Machine-learning estimates, not calculations

monoclinic HfO₂ (space group P2₁/c, #14), defect pair of an As atom occupying a Hf lattice site and the O self-interstitial by ML-predicted DFT-HSE06 (remark: shallow levels aren't counted) => (−/3−) CTL above the VBM 3.66 eV
ordered Hf₀.₅Zr₀.₅O₂ (space group Pc, #7), defect pair of a B atom occupying a Zr lattice site and the O self-interstitial, an ordered alloy by ML-estimated DFT-HSE06 => binding energy ((B_Zr-Oᵢ)[+] formed from B_Zr[0] + Oᵢ[+], energy cost of separating the pair) 1.87 eV
bixbyite In₂O₃ (space group Ia-3, #206), defect pair of a Mo atom occupying an In lattice site and an interstitial Li atom by ML-DFT-HSE06 => binding energy ((Mo_In-Liᵢ)[3+] formed from Mo_In[2+] + Liᵢ[+], energy cost of separating the pair) -0.65 eV
ZnTe (space group F-43m), Al on Zn's site next to a vacancy of Zn by surrogate DFT-HSE06 (remark: shallow levels aren't counted) => (+/0) CTL above the VBM 0.07 eV
hexagonal La₂O₃, defect pair of a Si atom occupying an O lattice site and an interstitial K atom by ML-DFT-HSE06 => binding energy ((Si_O-Kᵢ)[−] formed from Si_O[2−] + Kᵢ[+], energy cost of separating the pair) 0.64 eV
SrTiO3 (space group I4/mcm), Se migration by the vacancy mechanism, tetragonal, on O's site, paired with a vacancy of O, charge +2 by estimated DFT-HSE06 => migration barrier 1.16 eV
wurtzite GaN (space group P63mc), F on N's site next to Mo on Ga's site by ML-predicted DFT-HSE06 (remark: shallow levels aren't counted) => (2+/+) CTL above the VBM 2.37 eV
m-ZrO₂, defect pair of an Al atom occupying a Zr lattice site and the O self-interstitial by surrogate DFT-HSE06 (remark: shallow levels aren't counted) => (0/−) CTL above the VBM 1.52 eV
quartz (SiO₂) (space group P3₂21, #154), defect pair of a N atom occupying an O lattice site and an Y atom occupying a Si lattice site by ML-predicted DFT-HSE06 => binding energy ((N_O-Y_Si)[+] formed from N_O[+] + Y_Si[0], energy cost of separating the pair) 2.36 eV
CuAu-I ordered InGaAs2 (space group P-4m2), Be on Ga's site next to Zr on Ga's site, an ordered alloy by ML-DFT-HSE06 => binding energy (Fermi energy at the valence band edge, energy cost of separating the pair) 0.3 eV
cubic GaP, defect pair of a Fe atom occupying a Ga lattice site and a La atom occupying a Ga lattice site by ML-predicted DFT-HSE06 (remark: shallow levels aren't counted) => (+/0) CTL below the CBM 2.23 eV
tungstenite (WS₂) (space group P6₃/mmc, #194), defect pair of a Zn atom occupying a W lattice site and an interstitial H atom by ML-estimated DFT-HSE06 (remark: shallow levels aren't counted) => (0/−) CTL above the VBM 0.11 eV
bixbyite Y₂O₃, diffusion of O-site As via O vacancies, -1 charge state by ML-predicted DFT-r2SCAN => migration barrier 3 eV
bixbyite Sc₂O₃, Zrᵢ migration, +4 charge state by ML-DFT-r2SCAN => migration barrier 2.31 eV
bromellite (BeO), defect pair of a Mg atom occupying a Be lattice site and a Nb atom occupying a Be lattice site by ML-estimated DFT-HSE06 => binding energy ((Mg_Be-Nb_Be)[+] formed from Mg_Be[0] + Nb_Be[+], energy cost of separating the pair) 0.23 eV
wurtzite ZnO (space group P63mc), Fe on Zn's site next to interstitial F by ML-estimated DFT-HSE06 (remark: shallow levels aren't counted) => (0/−) CTL above the VBM 2.31 eV
Si (space group Fd-3m), Sb migration by the interstitial mechanism, diamond-cubic, charge +3 by ML-estimated DFT-r2SCAN => migration barrier 1.59 eV
zinc-blende Si₀.₅Ge₀.₅ (space group F-43m, #216), defect pair of a B atom occupying a Ge lattice site and a vanadium atom occupying a Si lattice site, an ordered alloy by surrogate DFT-HSE06 => binding energy ((B_Ge-vanadium_Si)[2−] formed from B_Ge[−] + vanadium_Si[−], energy cost of separating the pair) -0.31 eV
diamond-cubic C, Moᵢ migration, +1 charge state by ML-estimated DFT-HSE06 => migration barrier 2.76 eV
2H-AlN, defect pair of a Ca atom occupying an Al lattice site and a Mn atom occupying an Al lattice site by ML-DFT-HSE06 => binding energy ((Ca_Al-Mn_Al)[−] formed from Ca_Al[−] + Mn_Al[0], energy cost of separating the pair) 0.3 eV
romarchite (SnO), defect pair of a P atom occupying an O lattice site and a Si atom occupying a Sn lattice site by ML-predicted DFT-HSE06 => binding energy (Fermi energy at mid-gap, energy cost of separating the pair) 0.3 eV
zinc-blende GaAs (space group F-43m), P on Ga's site next to Zr on Ga's site by ML-estimated DFT-HSE06 => binding energy ((P_Ga-Zr_Ga)[+] formed from P_Ga[0] + Zr_Ga[+], energy cost of separating the pair) 0.35 eV
TaN (space group P-6m2), Cr migration by the vacancy mechanism, WC-type, on N's site, paired with a vacancy of N by ML-estimated DFT-r2SCAN => migration barrier 4.51 eV
CaF2 (space group Fm-3m), La on Ca's site next to Se on F's site by ML-DFT-HSE06 => binding energy ((La_Ca-Se_F)[2−] formed from La_Ca[0] + Se_F[−] + e⁻, energy cost of separating the pair) 0.51 eV
monoclinic Ga₂O₃, defect pair of a P atom occupying a Ga lattice site and a Sn atom occupying a Ga lattice site by ML-predicted DFT-HSE06 (remark: shallow levels aren't counted) => (3+/+) CTL above the VBM 3.27 eV
rhombohedral LaAlO₃, defect pair of a B atom occupying an Al lattice site and a F atom occupying an O lattice site by ML-DFT-HSE06 => binding energy ((B_Al-F_O)[2+] formed from B_Al[+] + F_O[+], energy cost of separating the pair) 0.24 eV
rock-salt MgO, defect pair of a Lu atom occupying a Mg lattice site and a P atom occupying a Mg lattice site by ML-predicted DFT-HSE06 => binding energy ((Lu_Mg-P_Mg)[4+] formed from Lu_Mg[+] + P_Mg[3+], energy cost of separating the pair) -0.95 eV
α-quartz GeO₂, defect pair of a C atom occupying a Ge lattice site and a N atom occupying an O lattice site by estimated DFT-HSE06 => binding energy ((C_Ge-N_O)[4+] formed from C_Ge[+] + N_O[2+] + h⁺, energy cost of separating the pair) 2 eV
cubic GaSb, defect pair of a missing Ga atom and an interstitial F atom by ML-predicted DFT-HSE06 => binding energy (neutral defects, energy cost of separating the pair) 1.21 eV
orthorhombic Si₂N₂O, interstitial vanadium diffusion, +1 charge state by ML-estimated DFT-r2SCAN => migration barrier 0.54 eV
TiO2 (space group P42/mnm), Be migration by the vacancy mechanism, rutile, on Ti's site, paired with a vacancy of Ti, charge -6 by estimated DFT-r2SCAN => migration barrier 1.42 eV
zinc-blende ZnS, diffusion of Zn-site Zr via Zn vacancies, neutral by estimated DFT-HSE06 => migration barrier 1.62 eV